Under ambient conditions, CoCr has an ML-estimated Young's modulus E of 273 gigapascals.